Estimated by a model fitted to DFT

When interstitial vanadium diffusion in 3C-CSi (F4̄3m, cubic) (q = +4) is calculated with estimated r2SCAN meta-GGA, the migration barrier is 2.95 eV.
We ran ML-r2SCAN meta-GGA on interstitial Cu diffusion in orthorhombic N₂OSi₂ (Cmc2₁, orthorhombic) (q = -1) and found that its migration barrier is 0.42 eV.
When S migration by the vacancy mechanism in ZrSiO4 (I41/amd) (zircon-type, on O's site, paired with a vacancy of O, charge +2) is calculated with ML-estimated r2SCAN meta-GGA, the migration barrier is 2.45 eV.
We ran ML-predicted r2SCAN meta-GGA on interstitial Ru diffusion in monoclinic HfO₂ (P2₁/c, monoclinic) (q = +4) and found that its migration barrier is 3.24 eV.
We ran estimated r2SCAN meta-GGA on diffusion of Ge-site W via Ge vacancies in rutile GeO₂ (P4₂/mnm, tetragonal) (q = -2) and found that its migration barrier is 3.56 eV.
We ran ML-r2SCAN meta-GGA on Se migration by the interstitial mechanism in Al2O3 (R-3c) (corundum, charge 0) and found that its migration barrier is 1.56 eV.
We ran ML-r2SCAN meta-GGA on interstitial F diffusion in diamond-cubic Ge (Fd3̄m, cubic) (q = +1) and found that its migration barrier is 1.34 eV.
When interstitial Pt diffusion in cuprite Cu₂O (Pn3̄m, cubic) (q = +2) is calculated with estimated r2SCAN meta-GGA, the migration barrier is 0.98 eV.
When interstitial W diffusion in ordered zinc-blende As₂GaIn (P4̄m2, tetragonal) (q = +1) is calculated with ML-predicted r2SCAN meta-GGA, the migration barrier is 0.81 eV.
We ran surrogate r2SCAN meta-GGA on interstitial P diffusion in β-N₄Si₃ (P6₃/m, hexagonal) (q = +3) and found that its migration barrier is 0.85 eV.
When interstitial B diffusion in bulk 2H-Se₂W (P6₃/mmc, hexagonal) (q = +1) is calculated with ML-predicted HSE06 hybrid DFT, the migration barrier is 1.09 eV.
We ran ML-predicted r2SCAN meta-GGA on interstitial P diffusion in zinc-blende GaSb (F4̄3m, cubic) (q = -1) and found that its migration barrier is 0.82 eV.
When Cu migration by the vacancy mechanism in Y2O3 (Ia-3) (bixbyite, on Y's site, paired with a vacancy of Y, charge -4) is calculated with ML-estimated HSE06 hybrid DFT, the migration barrier is 2.36 eV.
When interstitial Ta diffusion in zinc-blende GaP (F4̄3m, cubic) (q = +3) is calculated with ML-estimated HSE06 hybrid DFT, the migration barrier is 1.92 eV.
We ran estimated r2SCAN meta-GGA on interstitial W diffusion in bixbyite In₂O₃ (Ia3̄, cubic) (q = +4) and found that its migration barrier is 1.77 eV.
We ran ML-estimated r2SCAN meta-GGA on B migration by the vacancy mechanism in CdTe (F-43m) (zinc-blende, on Cd's site, paired with a vacancy of Cd, charge -3) and found that its migration barrier is 1.7 eV.
When Fe migration by the interstitial mechanism in ZrO2 (P42/nmc) (tetragonal, charge +3) is calculated with ML-estimated HSE06 hybrid DFT, the migration barrier is 2.25 eV.
When interstitial Zr diffusion in diamond-cubic Si (Fd3̄m, cubic) (q = 0) is calculated with ML-estimated HSE06 hybrid DFT, the migration barrier is 2.21 eV.
We ran ML-r2SCAN meta-GGA on Al migration by the interstitial mechanism in SrTiO3 (I4/mcm) (tetragonal, charge +1) and found that its migration barrier is 1.16 eV.
We ran ML-predicted HSE06 hybrid DFT on interstitial Ni diffusion in ordered zinc-blende GeSi (F4̄3m, cubic) (q = 0) and found that its migration barrier is 0.43 eV.
When Sn migration by the interstitial mechanism in YOF (R-3m) (rhombohedral, charge +4) is calculated with estimated r2SCAN meta-GGA, the migration barrier is 2.28 eV.
We ran ML-estimated r2SCAN meta-GGA on interstitial Ge diffusion in orthorhombic F₃Y (Pnma, orthorhombic) (q = -2) and found that its migration barrier is 0.94 eV.
We ran estimated r2SCAN meta-GGA on diffusion of Sc-site Be via Sc vacancies in bixbyite O₃Sc₂ (Ia3̄, cubic) (q = -4) and found that its migration barrier is 1.99 eV.